Estimated by a model fitted to DFT

Calculations on bcc W(110) grown on monoclinic As₂Te₃(001) with estimated r²SCAN+rVV10 (remark: this method failed a lab check: work of separation) yield a work of separation W_sep of 2.72 J m⁻².
With estimated r²SCAN+rVV10, we obtain for α-CdP₂(010) grown on 4H SiC(112̄0) a work of separation W_sep of 1.32 J m⁻².